{"formula": "Ba3Y3Sb4Ru", "sg": "I4/mmm", "xc": "ML-r2SCAN meta-GGA", "resistivity times mean free path along best axis [×10⁻¹⁶ Ω m²]": 38.6}
{"formula": "Ca3Ag7Al2", "sg": "R-3m", "case": "neutral Ag vacancy", "xc": "ML-r2SCAN meta-GGA", "change of the net moment by a vacancy [μB]": 0.002}
{"formula": "monoclinic Bi₄Y₂Li₃Na₃Se₁₂", "sg": "Cc", "xc": "ML-r²SCAN + SOC", "valence spin splitting coefficient α [eV Å]": 0.2234}
{"formula": "monoclinic WTi₄Zr", "sg": "C2/m", "xc": "ML-r2SCAN meta-GGA", "volume [Å³ per atom]": 18.0}